Estimates for ideal, clean interfaces

Fdd2 Ba3P4(010) on P4/nmm BiOCl(001)
functional: ML-predicted r²SCAN+rVV10
ideal work of separation (W_sep): 0.5 J/m2